A fitted model's guesses for real and hypothetical materials (not simulated directly)

## Mn4GeTe8 (Pm-3)
ML-r2SCAN results
remark: without LO-TO splitting
highest Γ-point phonon frequency: 193 1/cm

## MoAl7Gd8O24 (P-1)
ML-r2SCANh results
remark: without LO-TO splitting
highest Γ-point phonon frequency: 758 1/cm

## MgZnSeS (P3m1)
ML-r2SCAN results
remark: without LO-TO splitting
highest Γ-point phonon frequency: 341 1/cm

## KSeH (R3m)
ML-r2SCAN+rVV10 results
remark: without LO-TO splitting
highest Γ-point phonon frequency: 2252 1/cm